LaRh3 deposited on Ge (001)
functional: ML-DFT (r2SCAN)
interfacial energy γ: -0.6 J/m²

HfAl3 deposited on Cd2SeTe (001)
functional: ML-DFT (r2SCAN)
interfacial energy γ: 0.7 J/m²

ScNiSi deposited on Si (111), with segregated Te
functional: ML-DFT (r2SCAN)
interfacial energy γ: 0.8 J/m²

ZrZn2 on β-Ga2O3(100)
functional: ML-DFT (r2SCAN)
interfacial energy γ: -1.8 J/m²

ErS deposited on AlN (000-1)
functional: ML-DFT (r2SCAN)
interfacial energy γ: 1.2 J/m²

ZrB12 on In2AsP(001)
functional: ML-DFT (r2SCAN)
interfacial energy γ: 1.4 J/m²

Sc5Si3 deposited on 6H-SiC (000-1)
functional: ML-DFT (r2SCAN)
interfacial energy γ: 1.6 J/m²

TaRu deposited on Si (001)
functional: ML-DFT (r2SCAN)
interfacial energy γ: 0.0 J/m²

Ta2C deposited on Ga2AsP (001)
functional: ML-DFT (r2SCAN)
interfacial energy γ: 1.1 J/m²

MgCu2 deposited on AlGaAs2 (110)
functional: ML-DFT (r2SCAN)
interfacial energy γ: 0.6 J/m²

ZrIr3 deposited on CdSe (10-10)
functional: ML-DFT (r2SCAN)
interfacial energy γ: 0.8 J/m²

Hf3Si2 on InAs(110)
functional: ML-DFT (r2SCAN)
interfacial energy γ: 0.6 J/m²